Surrogate-model predictions

- hexagonal NbB2 (10-11) on a trigonal SrMg2N2 (10-11) substrate: estimated r²SCAN+rVV10 (remark: this method failed a lab check: work of separation) ideal work of separation 1.22 J m-2
- orthorhombic CrB (111) on a tetragonal BiOI (001) substrate: estimated r²SCAN+rVV10 (remark: this method failed a lab check: work of separation) ideal work of separation 0.45 J m-2
- hexagonal Nb3Se4 (10-10) on an orthorhombic Co2Si (100) substrate: estimated r²SCAN+rVV10 ideal work of separation 2.33 J m-2
- B2 TiRe (100) on a trirutile MgSb2O6 (001) substrate: estimated r²SCAN+rVV10 (remark: this method failed a lab check: work of separation) ideal work of separation 4.8 J m-2
- orthorhombic SrNbO3 (010) on an orthorhombic Sr2Ge (001) substrate: estimated r²SCAN+rVV10 (remark: this method failed a lab check: work of separation) ideal work of separation 1.49 J m-2
- cubic AuZn (100) on a PbFCl-type LaSF (101) substrate: estimated r²SCAN+rVV10 (remark: this method failed a lab check: work of separation) ideal work of separation 1.01 J m-2
- rhombohedral PtTe (0001) on a hexagonal MnSb (10-11) substrate: estimated r²SCAN+rVV10 ideal work of separation 1.05 J m-2
- orthorhombic CrB (010) on a tetragonal YSi2 (001) substrate: estimated r²SCAN+rVV10 ideal work of separation 5.57 J m-2
- cubic PdCu3 (100) on a cubic ZnGa2O4 (100) substrate: estimated r²SCAN+rVV10 (remark: this method failed a lab check: work of separation) ideal work of separation 1.89 J m-2
- tetragonal WB (112) on a rock-salt LiI (100) substrate: estimated r²SCAN+rVV10 (remark: this method failed a lab check: work of separation) ideal work of separation 0.71 J m-2
- ScPO4 (100)–Pb (001) interface: estimated r²SCAN+rVV10 (remark: this method failed a lab check: a work of adhesion's change between two substrates) ideal work of separation 0.37 J m-2
- rhombohedral Sb (01-15) on a tetragonal TiGa3 (001) substrate: estimated r²SCAN+rVV10 ideal work of separation 1.51 J m-2
- Pm-3m Ca3SnO(110) on C2/c SrGa4O7(001): estimated r²SCAN+rVV10 ideal work of separation 2.15 J m-2
- rhombohedral TlSbTe2 (0001) on an orthorhombic MgB4 (100) substrate: estimated r²SCAN+rVV10 ideal work of separation 0.45 J m-2
- fcc Pd (111) on a tetragonal MoSi2 (110) substrate: estimated r²SCAN+rVV10 ideal work of separation 4.25 J m-2
- Pnma IrSi(011) on P-6m2 ZrTe(10-11): estimated r²SCAN+rVV10 ideal work of separation 2.85 J m-2
- rhombohedral MoB2 (10-14) on a tetragonal Ir3Si (110) substrate: estimated r²SCAN+rVV10 ideal work of separation 4.8 J m-2
- Imm2 Cu2GeTe3(010) on I4/mcm CuAl2(211): estimated r²SCAN+rVV10 ideal work of separation 1.15 J m-2
- tetragonal ZrSiSe (001) on a cubic In2O3 (100) substrate: estimated r²SCAN+rVV10 (remark: this method failed a lab check: work of separation) ideal work of separation 0.99 J m-2
- Pm-3m YZn(110) on Cmcm FeAl6(111): estimated r²SCAN+rVV10 ideal work of separation 2.41 J m-2
- Fd-3m YPt2(110) on P4/mmm PdHg(101): estimated r²SCAN+rVV10 ideal work of separation 2.38 J m-2
- Fm-3m Pd(111) on P-3m1 ZrSe2(0001): estimated r²SCAN+rVV10 (remark: this method failed a lab check: work of separation) ideal work of separation 1.36 J m-2
- tetragonal MnO2 (100) on a rhombohedral B (11-20) substrate: estimated r²SCAN+rVV10 ideal work of separation 3.24 J m-2
- Fm-3m Ir(100) on Pnma PrScO3(001): estimated r²SCAN+rVV10 (remark: this method failed a lab check: work of separation) ideal work of separation 2.25 J m-2